Rough figures, taken from calculations and perturbed at random.

We report the approximate r2SCAN with HSE06 band edges electron barrier for ScNi2 in contact with Si(110) (remark: this method failed its lab check) as 0.27 eV.
As for Zr5Si3 in contact with Si(110), with Al segregation (remark: this method failed its lab check), the electron barrier with approximate r2SCAN with HSE06 band edges comes out at 0.2 eV.
Approximate r2SCAN with HSE06 band edges electron barrier for HfSi in contact with GaAs(100) (remark: this method failed a lab check: a barrier's change between two contacts on one III–V crystal; this method failed a lab check: a barrier's change between two nitrides or other such compounds on Si or Ge): about 1.02 eV.
With the approximate r2SCAN with HSE06 band edges functional, the electron barrier for ScNi2Ga in contact with Ge(111) (remark: this method failed its lab check) works out to 0.7 eV.
Next is the hexagonal MoN(10-10)/tetragonal Cu2ZnGeSe4(001) interface (remark: this method failed a lab check: a barrier's change between two metals on one substrate), where approximate r2SCAN+rVV10 with HSE06 band edges puts the electron barrier at 0.6 eV.
Note on a-Ga2Sn2O7 in contact with 1L WSe2 (remark: a learned potential made the glass; this method failed its lab check): electron barrier with approximate r2SCAN with hybrid band edges is about -1.94 eV.
For the electron barrier for the cubic YSb(100)/hexagonal SrCuAs(10-10) interface (remark: this method failed a lab check: a barrier's change between two metals on one substrate), the approximate r2SCAN+rVV10 with HSE06 band edges value is 0.9 eV.
Approximate r2SCAN with HSE06 band edges electron barrier for GdB2 in contact with 6H-SiC(0001) (remark: this method failed its lab check; 4f levels left out): about 1.52 eV.
For a-GaO0.91N0.39 in contact with GaN (remark: a learned potential made the glass; this method failed a lab check: barrier for electrons), the electron barrier expected from approximate r2SCAN with hybrid band edges is about 0.12 eV.
